Predictions of a model fitted to DFT for materials that may not exist (not calculations):

## Cu4RhHf (F-43m, No. 216)
ML-DFT-r2SCAN results
imaginary part of the interband dielectric function at 2 eV: 21.5

## Cu2AsS3 (Cmc21, No. 36)
ML-DFT-r2SCAN results
Debye characteristic temperature: 244 K

## SnRbCsOS2 (Aea2, No. 41)
ML-r²SCAN+rVV10 shifted to the HSE06 gap results
birefringence at a wavelength of 589 nm: 0.173

## Al3Mg4InY2 (P-4m2, No. 115)
ML-DFT-r2SCAN results
reflectivity (550 nm): 60.2 %

## Pb2CoGe (P4/nmm, No. 129)
ML-DFT-r2SCAN results
imaginary part of the dielectric function at 633 nm: 23.4

## Y5MgScIn3 (I4/mmm)
ML-DFT-r2SCAN results
resistivity–mean free path product along the best axis: 29.5 ×10⁻¹⁶ Ω m²

## IrPtPdCo (P4mm, No. 99)
ML-DFT-r2SCAN results
spin-orbit-corrected formation energy per atom: -0.02 eV atom⁻¹

## FeCu2NdSr2O7 (Pmmn, No. 59)
ML-DFT-r2SCAN results
C11: 234 GPa

## Zn3MgTe3O (C2/m, No. 12)
ML-r²SCANh results
estimated minimum direct energy gap: 2.09 eV

## Pnma CoB(001) on P63/mmc MoTe2(0001), fit 2
ML-r²SCAN+rVV10 results
minimum interfacial distance: 2.40 Å

## SrTcO4I (C2/m)
ML-r²SCAN shifted to the HSE06 gap results
linear absorption coefficient (direct transitions, 589 nm): 0.8 per μm

## LuV4CuNiRu5 (Cmc21)
ML-DFT-r2SCAN results
Q_LSP (−ε′/ε″) at 633 nm: 0.00